Estimated by a model fitted to DFT

Crystal  Symmetry  System  Method  Result
HfSiO4  I41/amd  single Mo atom replacing Hf and the P_Si substitutional defect on neighbouring sites  ML-HSE06  binding energy (Fermi level at the conduction band's bottom) -1.93 eV
wurtzite AlN  -  complex of O on the N site and an extra, interstitial Ni atom  estimated HSE06  E_B (neutral) 1.05 eV
α-Al2O3  -  Sr at an Al site beside N in place of one O atom  estimated HSE06  binding energy of the neutral pair 1.72 eV
crystalline InGaZnO4, with Ga and Zn ordered in rows  -  nearest-neighbor pair of a Co_i interstitial and a Sr atom occupying a Zn site  ML-HSE06  binding energy of the +3 complex 0.12 eV
Si-I  -  N_i interstitial beside In in place of one Si atom  estimated HSE06  E_B (neutral) 1.45 eV
4H-SiC  P63mc  nearest-neighbor pair of a Ga_Si substitution and Cd substituting for Si  surrogate HSE06  binding energy associated with Cd_Si(+1) + Ga_Si(0) → Cd_Si–Ga_Si(+1) 0.24 eV
rutile (TiO2)  -  nearest-neighbour configuration of Ga on the O sublattice and a single Na atom replacing Ti  ML-predicted HSE06  binding energy of the complex formed via Ga_O(-1) + Na_Ti(-3) → Ga_O–Na_Ti(-4) -0.09 eV
monoclinic HfO2  P21/c  Mg_Hf-Co_i complex  ML-predicted HSE06  binding energy of the pair in charge state -3 0.21 eV